Crystal; Space group; System; Method; Remark; Transition level above valence band (+1/0) [eV]
Sm2W3O12; Pbcn, no. 60; substitutional F impurity at the O site (F_O); ML-r2SCAN with HSE06 band edges; "further charges may be stable; 4f levels left out"; 4.28
SrMgGe; Pnma, no. 62; substitutional La impurity at the Sr site (La_Sr); ML-r2SCAN with HSE06 band edges; further charges may be stable; 0.35
ordered Mg0.125Zn0.875O; Cm, no. 8; substitutional I impurity at the O site (I_O); ML-HSE06; further charges may be stable; 2.78
Ti3Sn7O20; Cmmm, no. 65; substitutional Zn impurity at the Sn site (Zn_Sn); ML-DD-RSH-CAM; further charges may be stable; 1.20
Rb3AuGe4; Pmmn, no. 59; substitutional Zn impurity at the Ge site (Zn_Ge); ML-DD-RSH-CAM; further charges may be stable; 0.25
CsLi2Tl2ScF8; P-1; F on Cs's site; ML-HSE06; further charges may be stable; 1.00
Sc2S3; P-1, no. 2; interstitial H (H_i); ML-HSE06; further charges may be stable; 2.13
SnGeTeSe; Pmc21; interstitial H; ML-r2SCAN+rVV10 with HSE06 band edges; further charges may be stable; 0.34
K3GaV2O8; C2, no. 5; vanadium self-interstitial; ML-r2SCAN with HSE06 band edges; further charges may be stable; 3.72
AgCuCdGeSe4; I-4, no. 82; substitutional F impurity at the Se site (F_Se); ML-HSE06; further charges may be stable; 0.80
SrMg3SiN4; I4_1/a, no. 88; substitutional Y impurity at the Sr site (Y_Sr); ML-HSE06; further charges may be stable; 3.42
SnCF8; P31m, no. 157; F on the C site (F_C); ML-r2SCAN with HSE06 band edges; further charges may be stable; 1.90